Machine-learning estimates, not calculations

Task: estimate the ML-predicted HSE06 result for the F_O-N_i pair in wurtzite ZnO (P63mc).
Answer: energy gain upon F_O(+1) + N_i(-1) → F_O–N_i(0) 1.16 eV

Task: estimate the surrogate HSE06 result for interstitial C atoms in the -2 charge state in zinc-blende CdTe.
Answer: migration barrier 1.05 eV

Q: What does ML-r2SCAN give for the interstitial Ru atom carrying total charge 0 in HfSiO4 (I41/amd) (zircon-type)?
A: The migration barrier is 0.99 eV.

Q: What does ML-estimated HSE06 give for In on Hf's site next to interstitial O in HfZrO4 (Pc) (an ordered alloy)?
A: The binding energy (positive if they attract) (Fermi level at mid-gap) is -0.02 eV.

Q: What does ML-HSE06 give for the Au_Si-Ti_Si complex in c-Si?
A: The binding energy evaluated at mid-gap is 0.65 eV.

Q: What does estimated HSE06 give for the As-on-Ge substitution and C at an interstitial site on neighbouring sites in diamond-cubic Ge (remark: shallow levels aren't counted)?
A: The ε(0/-1) − E_V is 0.61 eV.

Q: What does estimated r2SCAN give for the interstitial Ru atom, q = +2 in ZrO2 (monoclinic)?
A: The migration enthalpy is 3.4 eV.

Q: What does surrogate HSE06 give for substitutional Ag on the C sublattice next to N replacing a C atom in 4H-SiC (remark: shallow levels aren't counted)?
A: The 0/-1 thermodynamic level (from VBM) is 1.83 eV.

Q: What does ML-HSE06 give for a complex of a F_O substitution and an extra, interstitial nitrogen atom in HfO2 (Pca21) (remark: shallow levels aren't counted)?
A: The transition level above valence band (+2/0) is 2.32 eV.

Q: What does ML-HSE06 give for a complex of boron replacing a tungsten atom and tantalum at a tungsten site in 2H-WSe2 (remark: shallow levels aren't counted)?
A: The -2/-3 ionization level above the VBM is 1.15 eV.

Q: What does surrogate r2SCAN give for N atom at an interstitial site, q = -1 in rutile SnO2?
A: The activation energy for migration is 1.53 eV.

Q: What does ML-estimated HSE06 give for the oxygen vacancy next to an extra, interstitial iron atom in zircon (ZrSiO4)?
A: The energy lowering upon pairing, v_O(+2) + Fe_i(+2) → v_O–Fe_i(+4) is -0.93 eV.

Task: estimate the estimated HSE06 result for the Hf_Be-Mg_Be pair in wurtzite BeO.
Answer: binding energy (positive if they attract) (Hf_Be(+1) + Mg_Be(0) → Hf_Be–Mg_Be(+1)) 0.38 eV

Q: What does estimated HSE06 give for Be migration by the vacancy mechanism in GeO2 (P42/mnm) (rutile, on Ge's site, paired with a vacancy of Ge, charge -6)?
A: The activation energy for migration is 2.2 eV.

Task: estimate the surrogate HSE06 result for the first-neighbour pair formed by Ta occupying one Ga site and one Ca atom in place of a host Ga atom in monoclinic Ga2O3 (remark: shallow levels aren't counted).
Answer: ε(+1/0) above the valence band maximum 3.81 eV

Task: estimate the ML-HSE06 result for the F_O substitutional defect as a nearest neighbour of Be at a site normally held by Si in alpha-quartz SiO2.
Answer: fixed-charge binding energy for Be_Si(-1) + F_O(+1) → Be_Si–F_O(0) 2.94 eV

Task: estimate the estimated HSE06 result for the Pt interstitial [+2] in BN (F-43m) (zinc-blende).
Answer: kinetic barrier to long-range diffusion 2.1 eV

Q: What does surrogate r2SCAN give for the +1 state of Cl on interstitial sites in MgO (rock-salt)?
A: The energy barrier for diffusion (excluding formation) is 1.39 eV.

Task: estimate the ML-estimated HSE06 result for N on Al's site next to Na on Al's site in wurtzite AlN (P63mc).
Answer: neutral binding energy 3.63 eV

Q: What does estimated HSE06 give for a single Re atom replacing Ga next to Ba on the Zn sublattice in InGaZnO4 (P2/m) (an ordered alloy) (remark: shallow levels aren't counted)?
A: The +2/+1 level relative to the VBM is 2.3 eV.

Task: estimate the ML-estimated HSE06 result for C on Sc's site next to Cu on Sc's site in bixbyite Sc2O3.
Answer: binding energy of the +3 complex 0.65 eV

Task: estimate the ML-predicted r2SCAN result for migration of interstitial tin in CaF2 (Fm-3m) (fluorite-type, charge 0).
Answer: long-range migration barrier 0.86 eV

Q: What does ML-estimated HSE06 give for a single N atom replacing Te next to Re substituting for Zn in sphalerite ZnTe (remark: shallow levels aren't counted)?
A: The ε(0/-1) referenced to the valence band edge is 1.56 eV.

Task: estimate the estimated HSE06 result for the nearest-neighbour configuration of one C atom in place of a host N atom and an interstitial C atom in wurtzite GaN.
Answer: fixed-charge binding energy for C_N(-1) + C_i(+2) → C_N–C_i(+1) 2.91 eV